Estimated by a model fitted to DFT

estimated r2SCAN+rVV10 run on cubic Co2MnSn(111)/hexagonal hafnium diboride (0001) interface finished: W_sep = 5.01 J/m^2
estimated r2SCAN+rVV10 run on P4/mmm MnGa(001) on P213 ZrOS(110) (remark: this method failed a lab check: work of separation) finished: W_sep = 1.86 J/m^2
estimated r2SCAN+rVV10 run on I-42m Ag2BaGeS4(110) on P-3m1 MgI2(0001) finished: W_sep = 0.25 J/m^2
estimated r2SCAN+rVV10 run on rhombohedral LiPb(11-20)/orthorhombic barium zinc fluoride (010) interface (remark: this method failed a lab check: work of separation) finished: W_sep = 0.56 J/m^2